Surrogate-model predictions

Compound  Functional  Work of separation [J/m²]
P42/mnm MoO2(101) on Cmmm Ta5B6(010)  surrogate r2SCAN+rVV10  3